# Learned estimates of DFT results for possibly hypothetical materials (not simulated directly)

With ML-r²SCAN, we obtain for Ba3Ca3Hf3Ta3Si14 (space group Cm) a plasma frequency of 2.14 eV.

With ML-r²SCAN, we obtain for crystalline Ti3AlN4/amorphous ZrO2, with 7 interfacial O atoms per nm² (remark: a learned potential made the glass) a unrelaxed work of separation of 5.24 J/m².

With ML-r²SCAN, we obtain for Al3Ti/amorphous HfSiO4 (remark: a learned potential made the glass) a unrelaxed work of separation of 1.17 J/m².

Calculations on largely disordered ReTl/amorphous ZrO2, with 7 interfacial O atoms per nm² with ML-r²SCAN (remark: a learned potential made the glass) yield a unrelaxed work of separation of 1.93 J/m².

With ML-r²SCAN, we obtain for Ti and In on each other's sites in MgTi3InCo3 (space group Cm) (charge: 0) an energy to exchange two nearby atoms of 0.74 eV.

Calculations on an amorphous Si0.9Fe0.1O1.95/4H-SiC stack with ML-r2SCAN with hybrid band edges (remark: a learned potential made the glass; this method failed a lab check) yield an electron barrier of 2.44 eV.

Calculations on Rb2Pb3O6 (space group C2/m) with ML-HSE yield an electronic permittivity of 4.08.

Calculations on non-crystalline magnesium aluminum scandium oxide (Al/(Mg+Al+Sc) = 0.46, Sc/(Mg+Al+Sc) = 0.07) with an ML model of a learned potential yield a density of 2.98 g/cm³.

Calculations on the ScTa7O19 (10-11) surface (space group P-6c2) with ML-r²SCAN yield a surface energy of 1.29 J/m².

Calculations on PbSnO3/CaxPb1−xZrO3 (x = 0.5) on a (001) PbSnO3 substrate with an ML model of a dielectric-dependent hybrid+SOC (remark: this method failed a lab check) yield a hole barrier from the first layer into the second of -0.41 eV.

With ML-r²SCAN, we obtain for the Y2Co2IrB6 (010) surface (space group Cmmm) a work function of 3.39 eV.

With ML-r2SCAN with hybrid band edges, we obtain for amorphous Lu0.8Si0.2O1.6 on GaN (remark: a learned potential made the glass; this method failed a lab check) an electron barrier of 1.96 eV.